Surrogate-model predictions

Q: What does ML-r2SCAN give for the +2 state of Mn on Si moving with a neighbouring V_Si in SiC in F-43m (3C)?
A: The migration barrier is 5.62 eV.

Q: What does ML-predicted HSE06 give for a nearest-neighbor pair of interstitial O and Ca substituting for Al in w-AlN (remark: shallow levels aren't counted)?
A: The +1/0 level, VBM-referenced is 0.65 eV.

Q: What does ML-predicted HSE06 give for an extra C atom between lattice sites and Be at a site normally held by Si on neighbouring sites in α-quartz SiO2 (remark: shallow levels aren't counted)?
A: The position of the -2/-4 level above the VBM is 7.18 eV.

Q: What does surrogate r2SCAN give for interstitially diffusing Hf, q = +1 in Si3N4 (β-phase)?
A: The energy barrier for diffusion (excluding formation) is 0.96 eV.

Task: estimate the estimated HSE06 result for interstitial Co paired with the Li_Ti substitutional defect at nearest-neighbour distance in rutile TiO2 in P42/mnm (remark: shallow levels aren't counted).
Answer: ε(+2/0) above the valence band maximum 0.71 eV

Task: estimate the ML-estimated HSE06 result for a single K interstitial with Ta on the Zr sublattice as its nearest neighbour in monoclinic ZrO2.
Answer: Fermi-level-dependent binding energy at the host's own trapped hole's level -0.06 eV

Q: What does ML-estimated HSE06 give for a complex of an In_Sn substitution and strontium on the tin site in tetragonal rutile SnO2 (remark: shallow levels aren't counted)?
A: The ε(-2/-3) referenced to the valence band edge is 1.94 eV.

Task: estimate the surrogate HSE06 result for a Ba atom occupying a Zn site next to a Mg_Zn substitution in zinc-blende ZnS.
Answer: pair binding energy (Ba_Zn(0) + Mg_Zn(0) → Ba_Zn–Mg_Zn(0)) 0.04 eV

Task: estimate the surrogate HSE06 result for a Cu atom at an interstitial site beside In replacing a C atom in diamond (remark: shallow levels aren't counted).
Answer: distance of the 0/-1 level below the conduction band 0.53 eV

Q: What does ML-HSE06 give for Si_O with a neighbouring V_O [0] in ZnO in P63mc (wurtzite)?
A: The kinetic barrier to long-range diffusion is 2.25 eV.

Task: estimate the surrogate HSE06 result for I_i carrying total charge +1 in SnO (tetragonal).
Answer: long-range migration barrier 0.66 eV

Q: What does surrogate r2SCAN give for Sr(Ti) diffusing via V(Ti) in rock-salt TiN?
A: The migration barrier is 4.01 eV.